Machine-learning estimates, not calculations

1. L12 Ni3Si(110) on top of AlB2-type ThNi2(0001): ML-r²SCAN+rVV10 work of separation W_sep 4.86 J m-2
2. Fm-3m K2Te(111) on I-42d SiO2(101): ML-r²SCAN+rVV10 work of separation W_sep 0.75 J m-2
3. orthorhombic Zr3AlN(001) on top of orthorhombic SiS2(110): ML-r²SCAN+rVV10 (remark: this method failed a lab check: work of separation) work of separation W_sep 1.81 J m-2
4. NaCl-type InTe(100) on top of tetragonal CoGa3(001): ML-r²SCAN+rVV10 work of separation W_sep 1.41 J m-2
5. P-AuBr(001) on top of cubic InP(100): ML-r²SCAN+rVV10 work of separation W_sep 0.41 J m-2
6. CuAu-type NbIr(101) on top of orthorhombic CuSbS2(100): ML-r²SCAN+rVV10 (remark: this method failed a lab check: work of separation) work of separation W_sep 2.58 J m-2
7. tetragonal Mo5Ge3(110) on top of cubic ZrOS(110): ML-r²SCAN+rVV10 (remark: this method failed a lab check: work of separation) work of separation W_sep 1.63 J m-2
8. Fm-3m HfB12(111) on P-6m2 InSe(0001): ML-r²SCAN+rVV10 (remark: this method failed a lab check: work of separation) work of separation W_sep 0.4 J m-2
9. cubic SrTl(110) on top of anti-ThCr2Si2-type Gd2BiO2(103): ML-r²SCAN+rVV10 work of separation W_sep 1.23 J m-2
10. TiAl(101)–scheelite-type CaWO4(112) interface: ML-r²SCAN+rVV10 (remark: this method failed a lab check: a work of adhesion's change between two substrates) work of separation W_sep 1.46 J m-2
11. orthorhombic TiSi(001) on top of cubic CsHgF3(110): ML-r²SCAN+rVV10 (remark: this method failed a lab check: work of separation) work of separation W_sep 2.31 J m-2
12. tetragonal Ni2B(101) on top of cubic BAs(110): ML-r²SCAN+rVV10 (remark: this method failed a lab check: work of separation) work of separation W_sep 2.47 J m-2